Estimates from a network trained on simulations for known or invented materials (not calculations).

## Tl3CF7 (space group P4/mbm)
ML-r²SCAN results
ε_∞: 3.01